Surrogate-model predictions

Calculations on CuPd(110)/fluorite-structured lead fluoride (110) with estimated r²SCAN+rVV10 (remark: this method failed a lab check: a work of adhesion's change between two substrates) yield a work of separation of 0.73 J/m².

With estimated r²SCAN+rVV10, we obtain for Pnma FeB(001) on Fm-3m Cu(100) a work of separation of 3.2 J/m².